ML estimates for known or invented materials

ML-r²SCAN+D3 predicts that amorphous Si24Ga11Te38Se27 (remark: a learned potential made the glass) has a formation energy of -0.20 eV/atom.

ML-r²SCAN+rVV10 predicts that the MoAg2S4 bilayer (remark: this method failed a lab check) has a work of separation of 0.247 J/m².

ML-r²SCAN with HSE06 band edges predicts that Co on the Li site in rhombohedral Li4Ta3NbO12 (space group R3) (remark: further charges may be stable) has a transition level above valence band (+1/0) of 4.28 eV.

ML-r²SCAN+rVV10 gives amorphous Si78Ti22 oxide (remark: a learned potential made the glass) a Young's modulus of 62 GPa.